Surrogate-model predictions

Compound  System  Theory  Complex binding energy (> 0 is attractive) for (P(Si)-Va(Si))[2-] from P(Si)[1+] + Va(Si)[3-] [eV]
4H-silicon carbide  vacancy-phosphorus pair (VSi–PSi)  surrogate HSE06  1.6